Estimated by a model fitted to DFT

crystal; theory; remark; result
Pnnm OsSb2(010) on P63/mmc SrAgP(10-10); ML-estimated r²SCAN+rVV10; -; work of interfacial separation 0.8 J m⁻²
PbSe (111) (Fm3̄m) with a Pm (0001) (P6₃/mmc) overlayer; ML-estimated r²SCAN+rVV10; this method failed a lab check: work of separation; work of interfacial separation 1.9 J m⁻²
PdCu₃ (110) (Pm3̄m) with a HfGe₂ (001) (Cmcm) overlayer; ML-estimated r²SCAN+rVV10; -; work of interfacial separation 2.9 J m⁻²
Mo (110) (Im3̄m) with a ScGe (111) (Cmcm) overlayer; ML-estimated r²SCAN+rVV10; -; work of interfacial separation 3.8 J m⁻²
Ba₃Nb₂O₈ (011̄2) (R3̄m) with a Fe₃Al (100) (Fm3̄m) overlayer; ML-estimated r²SCAN+rVV10; this method failed a lab check: work of separation; work of interfacial separation 1 J m⁻²
LaRu₂ (111) (Fd3̄m) with a NbTe₄ (111) (P4/mcc) overlayer; ML-estimated r²SCAN+rVV10; -; work of interfacial separation 2.4 J m⁻²
SrCaGe (100) (Pnma) with an Au (111) (Fm3̄m) overlayer; ML-estimated r²SCAN+rVV10; this method failed a lab check: work of separation; work of interfacial separation 1.8 J m⁻²
P63/mmc Be(0001) on Pmmn RuB2(110); ML-estimated r²SCAN+rVV10; -; work of interfacial separation 3.6 J m⁻²
R-3m HgIn(01-12) on R-3m BaTiF6(11-20); ML-estimated r²SCAN+rVV10; this method failed a lab check: work of separation; work of interfacial separation 0.3 J m⁻²
I4/mcm Co2B(101) on P63/mcm Zr5Si3(0001); ML-estimated r²SCAN+rVV10; -; work of interfacial separation 4.1 J m⁻²
P63/mmc InSe(0001) on F-43m BeS(111)B; ML-estimated r²SCAN+rVV10; -; work of interfacial separation 0.4 J m⁻²
P63/mmc Ru(10-10) on R-3m Sb(0001); ML-estimated r²SCAN+rVV10; -; work of interfacial separation 2.9 J m⁻²
I-42d CdGeAs2(110) on R3m MoS2(0001); ML-estimated r²SCAN+rVV10; -; work of interfacial separation 0.3 J m⁻²
ZrS (001) (P4/nmm) with a SrRuO₃ (010) (Pnma) overlayer; ML-estimated r²SCAN+rVV10; -; work of interfacial separation 3.1 J m⁻²
SrHfO₃ (010) (Pnma) with an YSi₂ (101̄0) (P6/mmm) overlayer; ML-estimated r²SCAN+rVV10; this method failed a lab check: work of separation; work of interfacial separation 1.2 J m⁻²
CaPtF₆ (011̄2) (R3̄) with a BiTaO₄ (010) (Pnna) overlayer; ML-estimated r²SCAN+rVV10; -; work of interfacial separation 0.3 J m⁻²
GeO₂ (0001) (quartz structure)/CuZn (110) interface; ML-estimated r²SCAN+rVV10; this method failed a lab check: a work of adhesion's change between two substrates; work of separation (WoS) 0.4 J m⁻²
P63/mmc Tl(10-11) on Pm-3m MgPd(110); ML-estimated r²SCAN+rVV10; -; work of interfacial separation 1.5 J m⁻²
Ta₂Si (101) (CuAl2 structure)/Ni (111) interface; ML-estimated r²SCAN+rVV10; this method has passed no lab check, and failed one on pairs that react; work of separation (WoS) 4.4 J m⁻²
OsB₂ (210) (ruthenium diboride structure)/CoAl (110) interface; ML-estimated r²SCAN+rVV10; this method has passed no lab check, and failed one on pairs that react; work of separation (WoS) 3.6 J m⁻²
I41/amd Sn(100) on Fddd SrN6(001); ML-estimated r²SCAN+rVV10; this method failed a lab check: work of separation; work of interfacial separation 0.3 J m⁻²
MgO (100) (Fm3̄m) with a MnTe (101̄0) (P6₃/mmc) overlayer; ML-estimated r²SCAN+rVV10; -; work of interfacial separation 0.3 J m⁻²
P42/mnm SnO2(101) on Pnma GdScO3(110); ML-estimated r²SCAN+rVV10; -; work of interfacial separation 2.3 J m⁻²
Pt₂Ge (101̄0) (P6̄2m) with a Cu₆Sn₅ (100) (C2/c) overlayer; ML-estimated r²SCAN+rVV10; -; work of interfacial separation 2.5 J m⁻²